Estimated by a model fitted to DFT

Formula & Functional & Remark & Work of separation [J/m²] \\
\hline
delafossite PtCoO$_2$(01$\bar{1}$2)/hexagonal LiO(0001) interface & ML-estimated r2SCAN+rVV10 & this method failed a lab check: work of separation & 0.87 \\
Pm-3m RuAl(110) on I4/mmm Pa(101) & ML-estimated r2SCAN+rVV10 & - & 4.77 \\